These calculated values have been blurred a little, so none is exact

* α-Al<sub>2</sub>O<sub>3</sub>, C–Si defect pair (C<sub>O</sub>–Si<sub>Al</sub>): approximate HSE06 (2+/3+) level relative to the valence band maximum 2.63 eV
* monoclinic HfO<sub>2</sub> (space group P2<sub>1</sub>/c, no. 14), S–Ta defect pair (S<sub>O</sub>–Ta<sub>Hf</sub>): approximate HSE06 (remark: a level of S_O–Ta_Hf may be missing) binding energy for S<sub>O</sub> (q = 0) + Ta<sub>Hf</sub> (q = 0) -> (S<sub>O</sub>–Ta<sub>Hf</sub>) (q = 0) (positive if bound) 0.44 eV
* alpha-GaN, As–P defect pair (As<sub>N</sub>–P<sub>N</sub>): approximate HSE06 binding energy for neutral pair from neutral constituents (positive if bound) -0.46 eV